Learned estimates of DFT results for materials that may not exist (not simulated directly).

With ML-r2SCAN+rVV10 with HSE06 band edges, we obtain for rhombohedral BaSnF6(11-20) with a cubic Laves phase YNi2(111) overlayer (remark: this method failed a lab check) an electron injection barrier of 0.46 eV.

With ML-r2SCAN+rVV10 with HSE06 band edges, we obtain for I4/mmm In(001) on P4/nmm AcOBr(001) (remark: this method failed a lab check) an electron injection barrier of 1.55 eV.

With ML-r2SCAN+rVV10 with HSE06 band edges, we obtain for rhombohedral GeTe(11-20) with a rhombohedral Zr3O(0001) overlayer (remark: this method failed a lab check) an electron injection barrier of 0.43 eV.

With ML-r2SCAN+rVV10 with HSE06 band edges, we obtain for P63/mmc Ti(10-10) on I41/a SrZnF4(101) (remark: this method failed a lab check) an electron injection barrier of 1.08 eV.

Calculations on cubic BeS(110) with a cubic NiAl(111) overlayer with ML-r2SCAN+rVV10 with HSE06 band edges (remark: this method failed a lab check) yield an electron injection barrier of 1.61 eV.

Calculations on tetragonal AgGaS2(110) with a β-Co(110) overlayer with ML-r2SCAN+rVV10 with HSE06 band edges (remark: this method failed a lab check) yield an electron injection barrier of 0.69 eV.

With ML-r2SCAN+rVV10 with HSE06 band edges, we obtain for chalcopyrite AgGaTe2(101) with a trigonal Ti2O(01-11) overlayer, coincidence cell 2 (remark: this method failed a lab check) an electron injection barrier of 0.44 eV.

Calculations on tetragonal Cu2CdGeSe4(001) with a hexagonal Nb2AlC(0001) overlayer with ML-r2SCAN+rVV10 with HSE06 band edges (remark: this method failed a lab check) yield an electron injection barrier of 0.36 eV.

Calculations on C2/m TaAs2(100) on F-43m BAs(110) with ML-r2SCAN+rVV10 with HSE06 band edges (remark: this method failed a lab check) yield an electron injection barrier of 1.27 eV.

Calculations on cubic ZnTe(110) with a tetragonal HfSiS(001) overlayer with ML-r2SCAN+rVV10 with HSE06 band edges (remark: this method failed a lab check) yield an electron injection barrier of 1.30 eV.

Calculations on tetragonal BaWO4(101) with a D03 Fe3Si(110) overlayer with ML-r2SCAN+rVV10 with HSE06 band edges (remark: this method failed a lab check) yield an electron injection barrier of 1.87 eV.

Calculations on Pm-3m BaMoO3(100) on F-43m BeSe(110) with ML-r2SCAN+rVV10 with HSE06 band edges (remark: this method failed a lab check) yield an electron injection barrier of 0.90 eV.

With ML-r2SCAN+rVV10 with HSE06 band edges, we obtain for thortveitite-type In2Si2O7(110) with a hexagonal Be(0001) overlayer (remark: this method failed a lab check) an electron injection barrier of 0.31 eV.

With ML-r2SCAN+rVV10 with HSE06 band edges, we obtain for monoclinic Al2O3(100) with a cubic RuAl(100) overlayer, coincidence cell 2 (remark: this method failed a lab check) an electron injection barrier of 2.27 eV.

Calculations on Pm-3m MgAg(111) on R-3c ScBO3(10-11) with ML-r2SCAN+rVV10 with HSE06 band edges (remark: this method failed a lab check) yield an electron injection barrier of 1.21 eV.

Calculations on tetragonal CdSiAs2(110) with a face-centered cubic Pd(100) overlayer with ML-r2SCAN+rVV10 with HSE06 band edges (remark: this method failed a lab check) yield an electron injection barrier of 0.70 eV.

Calculations on tetragonal BaCu2O2(112) with a hexagonal CrSb(10-11) overlayer with ML-r2SCAN+rVV10 with HSE06 band edges (remark: this method failed a lab check) yield an electron injection barrier of 0.69 eV.

With ML-r2SCAN+rVV10 with HSE06 band edges, we obtain for rhombohedral Bi2Te3(0001) with a fcc Ni(111) overlayer (remark: this method failed a lab check) an electron injection barrier of -0.72 eV.

With ML-r2SCAN+rVV10 with HSE06 band edges, we obtain for rhombohedral MoS2(0001) with an orthorhombic Cu2GeTe3(010) overlayer (remark: this method failed a lab check) an electron injection barrier of 0.54 eV.

With ML-r2SCAN+rVV10 with HSE06 band edges, we obtain for I4/mmm In(110) on I-4m2 KGa3(112) (remark: this method failed a lab check) an electron injection barrier of 0.37 eV.

Calculations on defect chalcopyrite ZnAl2Te4(100) with a hexagonal HfB2(0001) overlayer with ML-r2SCAN+rVV10 with HSE06 band edges (remark: this method failed a lab check) yield an electron injection barrier of 1.63 eV.

Calculations on Pm-3m SrMg(110) on F-43m GaN(100) with ML-r2SCAN+rVV10 with HSE06 band edges (remark: this method failed a lab check) yield an electron injection barrier of 0.81 eV.

With ML-r2SCAN+rVV10 with HSE06 band edges, we obtain for rhombohedral KErS2(10-14) with a rhombohedral Pt2Te3(0001) overlayer (remark: this method failed a lab check; 4f levels left out) an electron injection barrier of 2.12 eV.

Calculations on P63/mmc Zr2InN(0001) on P63/mmc BN(0001) with ML-r2SCAN+rVV10 with HSE06 band edges (remark: this method failed a lab check) yield an electron injection barrier of 2.00 eV.